Estimated by a model fitted to DFT

ML-HSE06 predicts that the C_Hf substitutional defect adjacent to a single Ni interstitial in monoclinic HfO2 has a complex binding energy for total charge 0 of 2.2 eV.
ML-HSE06 gives a single Bi atom replacing Si directly beside a single Al atom replacing Si in diamond cubic Si (Fd-3m) a binding energy (positive if they attract) (Fermi level at the valence band's top) of 0.67 eV.
surrogate HSE06 gives the nearest-neighbour pair of N substituting for C and the Se-on-Si substitution in 4H-SiC (P63mc) a complex binding energy for total charge +2 of -0.1 eV.
ML-estimated HSE06 gives Sn at an Al site paired with a Be interstitial in α-Al2O3 a complex binding energy, Sn_Al(-1) + Be_i(0) → Sn_Al–Be_i(-1) of 1.06 eV.
ML-estimated HSE06 predicts that Cd on Zr's site next to interstitial H in monoclinic ZrO2 has a binding energy associated with Cd_Zr(+1) + H_i(+1) → Cd_Zr–H_i(+2) of 0.21 eV.